crystal, functional, remark, result
"In₀.₅₆₂₅Al₀.₃₁₂₅Ga₀.₁₂₅Sb/InSb₀.₁₂₅P₀.₈₇₅ heterojunction, strained to In₀.₆₈₇₅Al₀.₃₁₂₅Sb (001)", ML-HSE06 + spin-orbit coupling, this method failed a lab check, conduction band offset ΔE_c (positive if lower in In₀.₅₆₂₅Al₀.₃₁₂₅Ga₀.₁₂₅Sb) -0.69 eV
Zn0.5625Mg0.4375Se0.0625Te0.9375/CdS on MgS0.3125Te0.6875(001), ML-HSE06 + spin-orbit coupling, this method failed a lab check, conduction band offset ΔE_c (positive if lower in Zn₀.₅₆₂₅Mg₀.₄₃₇₅Se₀.₀₆₂₅Te₀.₉₃₇₅) -1.34 eV
"InAs/In₀.₃₇₅Al₀.₆₂₅As₀.₈₇₅Sb₀.₁₂₅ heterojunction, strained to GaSb (001)", ML-HSE06 + spin-orbit coupling, this method failed a lab check, conduction band offset ΔE_c (positive if lower in InAs) 0.75 eV
"Ge₀.₄₆₈₇₅Si₀.₅₃₁₂₅/Ge₀.₁₅₆₂₅Si₀.₈₄₃₇₅ heterojunction, strained to AlAs (001)", ML-HSE06 + spin-orbit coupling, this method failed a lab check, conduction band offset ΔE_c (positive if lower in Si₀.₅₃₁₂₅Ge₀.₄₆₈₇₅) -0.27 eV
Cd0.8125Mg0.1875S0.8125Te0.1875/Hg0.375Zn0.625S0.25Se0.75 on GaSb(001), ML-HSE06 + spin-orbit coupling, this method failed a lab check, conduction band offset ΔE_c (positive if lower in Cd₀.₈₁₂₅Mg₀.₁₈₇₅S₀.₈₁₂₅Te₀.₁₈₇₅) -0.50 eV
Si0.3125Ge0.6875/Ge on Ge(001), ML-HSE06 + spin-orbit coupling, this method failed a lab check, conduction band offset ΔE_c (positive if lower in Si₀.₃₁₂₅Ge₀.₆₈₇₅) 0.15 eV
ZnS0.5Te0.5/Hg0.125Zn0.875S0.125Se0.875 on AlP(001), ML-HSE06 + spin-orbit coupling, this method failed a lab check, conduction band offset ΔE_c (positive if lower in ZnS₀.₅Te₀.₅) -0.56 eV
"In₀.₆₂₅Al₀.₂₅Ga₀.₁₂₅As/In₀.₉₃₇₅Al₀.₀₆₂₅As₀.₆₈₇₅P₀.₃₁₂₅ heterojunction, strained to InP (001)", ML-HSE06 + spin-orbit coupling, this method failed a lab check, conduction band offset ΔE_c (positive if lower in In₀.₆₂₅Al₀.₂₅Ga₀.₁₂₅As) -0.14 eV
"Al₀.₂₅Ga₀.₇₅As₀.₆₂₅P₀.₃₇₅/Ga₀.₆₈₇₅In₀.₃₁₂₅P heterojunction, strained to AlAs (001)", ML-HSE06 + spin-orbit coupling, this method failed a lab check, conduction band offset ΔE_c (positive if lower in Al₀.₂₅Ga₀.₇₅As₀.₆₂₅P₀.₃₇₅) -0.04 eV
Al0.375Ga0.625As/Al0.25Ga0.75As0.5Sb0.5 on GaAs(001), ML-HSE06 + spin-orbit coupling, this method failed a lab check, conduction band offset ΔE_c (positive if lower in Al₀.₃₇₅Ga₀.₆₂₅As) 0.01 eV
"In₀.₄₃₇₅Ga₀.₅₆₂₅As₀.₅P₀.₅/AlAs heterojunction, strained to Zn₀.₄₃₇₅Cd₀.₅₆₂₅Se (001)", ML-HSE06 + spin-orbit coupling, this method failed a lab check, conduction band offset ΔE_c (positive if lower in In₀.₄₃₇₅Ga₀.₅₆₂₅As₀.₅P₀.₅) 0.34 eV
In0.6875Ga0.3125As/In0.4375Al0.1875Ga0.375As0.6875Sb0.3125 on InP(001), ML-HSE06 + spin-orbit coupling, this method failed a lab check, conduction band offset ΔE_c (positive if lower in In₀.₆₈₇₅Ga₀.₃₁₂₅As) 0.45 eV
"Cd₀.₈₁₂₅Zn₀.₁₈₇₅Se/In₀.₃₇₅Al₀.₁₈₇₅Ga₀.₄₃₇₅As₀.₆₈₇₅P₀.₃₁₂₅ heterojunction, strained to InP (110)", ML-HSE06 + spin-orbit coupling, this method failed a lab check, conduction band offset ΔE_c (positive if lower in Zn₀.₁₈₇₅Cd₀.₈₁₂₅Se) 0.22 eV
"AlSb₀.₆₂₅As₀.₃₇₅/In₀.₈₁₂₅Ga₀.₁₈₇₅As₀.₀₆₂₅P₀.₉₃₇₅ heterojunction, strained to GaAs (001)", ML-HSE06 + spin-orbit coupling, this method failed a lab check, conduction band offset ΔE_c (positive if lower in AlAs₀.₃₇₅Sb₀.₆₂₅) -0.14 eV
"Ga₀.₈₁₂₅Al₀.₁₈₇₅As/InP heterojunction, strained to AlAs₀.₉₃₇₅P₀.₀₆₂₅ (001)", ML-HSE06 + spin-orbit coupling, this method failed a lab check, conduction band offset ΔE_c (positive if lower in Al₀.₁₈₇₅Ga₀.₈₁₂₅As) -0.27 eV
InAs0.625P0.375/In0.4375Al0.125Ga0.4375As on InP(001), ML-HSE06 + spin-orbit coupling, this method failed a lab check, conduction band offset ΔE_c (positive if lower in InAs₀.₆₂₅P₀.₃₇₅) 0.15 eV
Al0.25Ga0.75As0.5Sb0.5/Al0.5Ga0.5As on In0.25Al0.75As(001), ML-HSE06 + spin-orbit coupling, this method failed a lab check, conduction band offset ΔE_c (positive if lower in Al₀.₂₅Ga₀.₇₅As₀.₅Sb₀.₅) -0.02 eV
In0.1875Ga0.8125As0.625Sb0.375/In0.25Al0.375Ga0.375As0.75P0.25 on Ge(110), ML-HSE06 + spin-orbit coupling, this method failed a lab check, conduction band offset ΔE_c (positive if lower in In₀.₁₈₇₅Ga₀.₈₁₂₅As₀.₆₂₅Sb₀.₃₇₅) 0.29 eV
"Ge₀.₇₅Si₀.₂₅/Cd₀.₃₁₂₅Mg₀.₆₈₇₅S₀.₉₃₇₅Se₀.₀₆₂₅ heterojunction, strained to Ge (001)", ML-HSE06 + spin-orbit coupling, this method failed a lab check, conduction band offset ΔE_c (positive if lower in Si₀.₂₅Ge₀.₇₅) 0.03 eV
"Mg₀.₈₇₅Zn₀.₁₂₅S/Sn₀.₁₂₅Ge₀.₈₇₅ heterojunction, strained to Zn₀.₆₂₅Cd₀.₃₇₅Se (001)", ML-HSE06 + spin-orbit coupling, this method failed a lab check, conduction band offset ΔE_c (positive if lower in Zn₀.₁₂₅Mg₀.₈₇₅S) -0.75 eV
"Mg₀.₃₇₅Hg₀.₆₂₅Se/ZnTe heterojunction, strained to ZnTe (001)", ML-HSE06 + spin-orbit coupling, this method failed a lab check, conduction band offset ΔE_c (positive if lower in Hg₀.₆₂₅Mg₀.₃₇₅Se) 1.63 eV
In0.25Ga0.75N/InN on AlN(10−10), ML-HSE06 + spin-orbit coupling, this method failed a lab check, conduction band offset ΔE_c (positive if lower in In₀.₂₅Ga₀.₇₅N) -0.69 eV
"AlSb₀.₇₅As₀.₂₅/In₀.₆₈₇₅Ga₀.₃₁₂₅As₀.₁₂₅Sb₀.₈₇₅ heterojunction, strained to GaAs (110)", ML-HSE06 + spin-orbit coupling, this method failed a lab check, conduction band offset ΔE_c (positive if lower in AlAs₀.₂₅Sb₀.₇₅) -0.21 eV
"Ga₀.₈₇₅In₀.₁₂₅N/In₀.₁₂₅Al₀.₂₅Ga₀.₆₂₅N heterojunction, strained to GaN (0001)", ML-HSE06 + spin-orbit coupling, this method failed a lab check, conduction band offset ΔE_c (positive if lower in In₀.₁₂₅Ga₀.₈₇₅N) 0.28 eV